Properties predicted by machine learning (not first-principles results)

Ca4 Ga1 Sr1 (P4/mmm, #123) by ML-DFT-r2SCAN => Young's modulus 31.9 GPa
Ac4 Ca1 Mn1 Se4 Te4 (Imma, #74) by ML-DFT-r2SCAN => cohesive energy 4.74 eV/atom
Hf10 La3 Ti2 Zn5 (Cmmm, #65) by ML-DFT-r2SCAN => resistivity times mean free path along worst axis 56 ×10⁻¹⁶ Ω m²
As1 O1 (Pm-3m, #221) by ML-DFT-r2SCAN => wavelength (dip in reflectance) 541 nm
Ba2 N1 P2 Pd7 Ti2 Zr1 (P3, #143) by ML-DFT-r2SCAN => reflectance (450 nm) 44.9 %
Cu3Ag6Au8O (P-6m2) by ML-DFT-r2SCAN => vibrational free energy (50 K) 20.3 meV/atom
Ba1 Cu2 Rh1 (R3m, #160) by ML-DFT-r2SCAN => resistivity times mean free path along best axis 13.6 ×10⁻¹⁶ Ω m²
Au4 Ga1 Ge2 Sb1 (P2/m, #10) by ML-DFT-r2SCAN => plasmonic quality −ε1/ε2 at 633 nm 1.20